Surrogate-model predictions

We ran ML-predicted r2SCAN+rVV10 on I4/mmm In(110) on P63/mmc Hf2S(10-10) and found that its work of separation is 1.9 J/m².

We ran ML-predicted r2SCAN+rVV10 on Sr(111) on Co-ended CoSi(111) (FeSi structure) (remark: this method has passed no lab check, and failed one on pairs that react) and found that its work of separation is 2.2 J/m².

We ran ML-predicted r2SCAN+rVV10 on P-3m1 SnSe2(0001) on Fm-3m NaF(100) and found that its work of separation is 0.2 J/m².

When trigonal BaMg₂Sb₂ (10-11)/orthorhombic Si₂N₂O (010) is calculated with ML-predicted r2SCAN+rVV10, the work of separation is 1.7 J/m².